ML-r²SCAN predicts that a (20-1)-oriented monoclinic Ca5VP4 surface (C2/m) has a work function φ of 2.5 eV.

ML-r²SCAN gives a (0001)-oriented rhombohedral Te2AuSn3 surface (R-3m) a work function φ of 4.4 eV.

ML-r²SCAN predicts that a (110)-oriented cubic ZrFe4Sb surface (F-43m) has a work function φ of 4.0 eV.

ML-r2SCAN+rVV10 predicts that a (310)-oriented tetragonal Na2HfReO6 surface (I4/m) has a work function φ of 4.0 eV.

ML-r²SCAN predicts that a (001)-oriented tetragonal VFe3Si2 surface (P4/mmm) has a work function φ of 4.6 eV.

ML-r²SCAN gives the (111) surface of Mn3In (Pm-3m) a work function φ of 4.3 eV.

ML-r²SCAN gives a (101)-oriented tetragonal YZnGa2 surface (P4/mmm) a work function φ of 3.9 eV.

ML-r2SCAN+rVV10 gives a (001)-oriented tetragonal TiGaBe surface (I41/amd) a work function φ of 4.1 eV.

ML-r²SCAN gives a (112)-oriented tetragonal InSi2Ni27Sn4Ge2 surface (P-4m2) a work function φ of 4.7 eV.

ML-GGA-PBEsol predicts that the (20-21) surface of CrMg (P-62m) has a work function φ of 3.7 eV.

ML-GGA-PBEsol predicts that a (0001)-oriented hexagonal Sc2Tc3Ge surface (P63/mmc) has a work function φ of 3.5 eV.

ML-r2SCAN+rVV10 predicts that a (12-1)-oriented triclinic Sc5Hf7 surface (P-1) has a work function φ of 3.9 eV.